These calculated values have been blurred a little, so none is exact

C (Fd-3m), Ge on C's site next to interstitial H; approximate HSE06 hybrid DFT (remark: Ge_C–H_i(0) is lower with its parts further apart); donor level (+1/0) above E_v 2.5 eV